Estimates, from a fitted model

A: Al0.44Sc0.56N has an ML-estimated elastic constant C44 of 120 GPa.